crystal; symmetry; system; method; remark; result
SrNi2Ge2; I4/mmm; Ge and Ni on each other's sites, charge: 0; ML-r²SCAN; -; energy cost of swapping two nearby atoms 1.8 eV
tetragonal Cu2CdGeS4 (copper cadmium germanium sulfide); I-4, No. 82; -; ML-r²SCAN+rVV10; -; r2SCAN-BTE orientationally averaged lattice thermal conductivity at 300 K in the isotopically pure limit 4 W/m-K
a-Zr0.56Ge0.34Si0.1; -; -; ML-r²SCAN+rVV10; a learned potential made the glass; per-atom formation energy -0.7 eV atom⁻¹
orthorhombic AlGaMg; Pmmm, No. 47; -; ML-r²SCAN; -; ΔE_f 0.0 eV atom⁻¹
tetragonal Br2Cd3Te2; P42/nmc, No. 137; (201) surface plane; ML-r²SCAN+rVV10; -; ionization potential (IP) 6.0 eV
a-SiLuOxNy (Si:Lu = 85:15, O:N = 61:39); -; -; ML-r²SCAN with HSE06's shift; "a learned potential made the glass; this method failed a lab check"; estimated E_Tauc 5.0 eV
cubic FeNiScTi; F-43m, No. 216; -; ML-r²SCAN; -; compression modulus 121 GPa
monoclinic CoNi3Rh2; C2/m, No. 12; -; ML-PBEsol + spin-orbit coupling; -; bulk resistivity at room temperature 7 μΩ cm
triclinic C9H8O4; P-1, No. 2; -; ML-r²SCANh; without LO-TO splitting; highest optical phonon frequency at Γ 3296 cm-1
a-Ga0.07As0.35Sb0.1Se0.48; -; -; an ML model of a learned potential; -; volumetric mass density 4.6 g/cc
orthorhombic Al3LiMgP4; Pmn21, No. 31; (110) surface plane, from the bulk band edges; ML-r²SCAN+rVV10; -; ionization potential (IP) 5.5 eV
monoclinic C2H4AgN3S2; P21/c, No. 14; (10-1) surface plane; ML-r²SCAN+rVV10; -; specific surface energy 0.2 J m-2
BaAgP; P63/mmc; -; ML-DD-r²SCANH with spin-orbit coupling; -; estimated E_gap 0.8 eV
a-Ga0.74Al0.19Sn0.07O1.535; -; -; ML-r²SCAN+rVV10; a learned potential made the glass; per-atom formation energy -2.2 eV atom⁻¹
CsCaBr3; P63/mmc; interstitial H, in the growth that favours it most; ML-r²SCAN+rVV10 with HSE06 band edges; further charges may be stable; formation energy (E_F = E_g/2) 2.4 eV
Ca5Y2In2Sb2Te8; Cmc21; -; ML-r²SCAN+rVV10; -; r2SCAN-BTE orientationally averaged lattice thermal conductivity at 300 K in the isotopically pure limit 1.8 W/m-K